Surrogate-model predictions

At the surrogate r2SCAN+rVV10 level, Pm-3m SrMg(110)/Fd-3m LuRh2(110) shows a work of separation of 2.67 J/m².